Q: What does ML-r2SCAN with HSE06 band edges give for LaPt2 on N-terminated diamond(001) (remark: this method failed a lab check)?
A: The n-type Schottky barrier height is 3.5 eV.

Task: estimate the ML-r2SCAN with HSE06 band edges result for La4Rh3 on AlGaN2(0001) (remark: this method failed a lab check).
Answer: n-type Schottky barrier height 0.9 eV